# Neural-network predictions for materials that may not exist (not calculations)

With ML-DFT-r2SCAN, we obtain for BaFe2P2 (#139) a largest intraband plasma frequency of 1.37 eV.
With ML-DFT-r2SCAN, we obtain for ScZn2Ni (#63) a bulk modulus −V(∂P/∂V) of 108 GPa.
With ML-DFT-r2SCAN, we obtain for HgAu2O4 (#88) an electron effective mass in the ab plane of 1.16 m₀.
With ML-r2SCAN+rVV10 and r2SCAN, we obtain for AlSb (#160) an elastic stiffness C44 of 27.9 GPa.
Calculations on K2BC3N3 (Fdd2) with ML-DFT-r2SCAN yield an elastic stiffness C13 of 13 GPa.
With ML-DFT-r2SCAN, we obtain for Sc2ReB6 (#51) an elastic stiffness C44 of 219.7 GPa.
Calculations on BaZnSe2 (#14) with ML-DFT-r2SCAN yield a bulk modulus −V(∂P/∂V) of 38 GPa.
Calculations on ZrPdAu2 (Pmmn) with ML-DFT-r2SCAN yield a ratio of absorption cross-section to particle volume for a small sphere suspended in water at wavelengths of 400 to 700 nm of 12.2 μm²/μm³.
Calculations on Dy2TeS2 (#109) with ML-DFT-r2SCAN yield a maximum thickness-shear-mode (TSM) coupling coefficient k² of 1.1 %.
Calculations on K2GeI2Cl4 (#139) with ML-r2SCAN+rVV10 shifted to the HSE06 gap yield a refractive index at 589 nm (E ⊥ c) of 1.97.
With ML-DFT-r2SCAN, we obtain for Sc2Ru5AlSi2 (#127) an elastic stiffness C33 of 338 GPa.
With ML-r2SCAN+rVV10, we obtain for BaMgSb2 (I4/mmm) a dip reflectivity R_dip of 16.2 %.
With ML-r2SCAN shifted to the HSE06 gap, we obtain for TlGdW2O8 (#82) an estimated absorption threshold measured from the band-gap energy of 0.176 eV.
Calculations on Hf14MgSc2Al12W7 (#36) with ML-DFT-r2SCAN (remark: probably metallic, and in good metals electrons carry most of the heat) yield a minimum lattice thermal conductivity κ_min of 0.804 W/m-K.
With ML-r2SCAN shifted to the HSE06 gap+SOC, we obtain for ClO2F (#19) a η_max of an ideal 0.5 μm thick solar cell (direct transitions only) of 0.0 %.
Calculations on Rb2KBi2F9 (P321) with ML-r2SCAN+rVV10 shifted to the HSE06 gap yield a refractive index at 589 nm (E ⊥ c) of 1.59.